Surrogate-model predictions

ML-r2SCAN, quasi-harmonic to first order run on CaBeInPN4 in I-4, No. 82 finished: αV/3 at room temperature (r2SCAN) = 6 ppm/°C
ML-DFT-r2SCAN run on In3Si4Ge in Im-3m, neutral Si vacancy, Si-rich finished: E_f = 0.1 eV
ML-HSE06 on a learned potential's paths run on CdInSbS in R3m, No. 160, cadmium diffusion via vacancies, ion charge: 2, path: the easiest finished: migration barrier Em = 0.9 eV
ML-DFT-r2SCAN run on YRh5In4 in P4/mmm, (102) surface finished: work function Φ = 4.3 eV
ML-r2SCAN+rVV10 run on NbRu2In in Fm-3m, No. 225, (2 1 0) face finished: work function Φ = 4.2 eV
ML-DFT-r2SCAN run on CuMgAlO3 in R3m, No. 160, point defect V(O)⁰, oxygen-rich environment finished: E_f = 5.9 eV
ML-DFT-r2SCAN run on FeTa4P8 in C2/m finished: bulk modulus K = 160 GPa
ML-DFT-HSE06 run on AgCu2AsS4 in I-42m, Se on As's site (remark: further charges may be stable) finished: (+1/0) level relative to the valence band maximum = 0.6 eV